These calculated values have been blurred a little, so none is exact

formula  case  theory  remark  +2/0 transition level relative to the CBM (downward) [eV]
monoclinic HfO2  In_Hf-Sr_Hf pair  approximate HSE06  the host may rearrange around In_Hf–Sr_Hf(+2); the host may rearrange around In_Hf–Sr_Hf(0)  5.42